Surrogate-model predictions

According to surrogate r2SCAN+rVV10, I41md NbP(101) on Pm-3m LuMg(100) has a work of separation (WoS) of 3.69 J m⁻².